Mg3Sn2CO9 (P-1) by ML-DFT (r2SCAN) => shear modulus 74 GPa
ZrSc₂Fe₂Si₄Ru₁₀ (Pm, #6) by ML-DFT (r2SCAN) => shear modulus 106 GPa
Ni2SnO4 (Fd-3m) by ML-DFT (r2SCAN) => shear modulus 59 GPa
CuLiAsO₄ (Pnma, #62) by ML-r²SCAN+U => shear modulus 45.0 GPa
Mg₄CdRu (P4/mmm, #123) by ML-DFT (r2SCAN) => shear modulus 38.9 GPa
Mo₈W₂Sc (C2/m, #12) by ML-DFT (r2SCAN) => shear modulus 114 GPa
PtHf₃Ca₃Sr₂ (C2/m, #12) by ML-DFT (r2SCAN) => shear modulus 16.5 GPa
Zr2BSe (P63/mmc) by ML-DFT-PBEsol => shear modulus 97 GPa
LaIrSiO (P4/nmm) by ML-DFT (r2SCAN) => shear modulus 60 GPa
Cd₆Ti₂Pt₇ (P3̄c1, #165) by ML-DFT (r2SCAN) => shear modulus 43.3 GPa
Pt₈ScSi₂ (C2/m, #12) by ML-DFT (r2SCAN) => shear modulus 58 GPa
MnPd3Au2 (Cmmm) by ML-DFT (r2SCAN) => shear modulus 51 GPa
Ag₅Cu₃As₃Br₁₀ (R3̄m, #166) by ML-r²SCAN+rVV10 => shear modulus 9.1 GPa
Na4Cu4NiIr3 (C2/m) by ML-DFT (r2SCAN) => shear modulus 32.1 GPa
AgPt₅S₈ (F4̄3m, #216) by ML-DFT (r2SCAN) => shear modulus 25.3 GPa
Ba3W2Sn7 (Cmmm) by ML-DFT (r2SCAN) => shear modulus 26.0 GPa
WNiCaSrO₆ (Pc, #7) by ML-r²SCAN+U => shear modulus 73 GPa
Sn₆InAl₂Mg₁₈ (Immm, #71) by ML-DFT (r2SCAN) => shear modulus 26.3 GPa
Sr₅Ba₄Sb₆As₂ (Cm, #8) by ML-r²SCAN+rVV10 => shear modulus 20.5 GPa
Zr₅CAs₃ (P6₃/mcm, #193) by ML-DFT (r2SCAN) => shear modulus 83 GPa
SnTiSm₄O₆ (Pnma, #62) by ML-r²SCAN+U => shear modulus 54 GPa
La₂₀Cr₂Yb (Fd3̄m, #227) by ML-DFT (r2SCAN) => shear modulus 15.1 GPa
V₈AmLa₃Rb₃K₉O₃₂ (P3̄m1, #164) by ML-DFT (r2SCAN) => shear modulus 22.2 GPa
ScZr₂Hf₂C₄As (P6₃/mmc, #194) by ML-DFT (r2SCAN) => shear modulus 134 GPa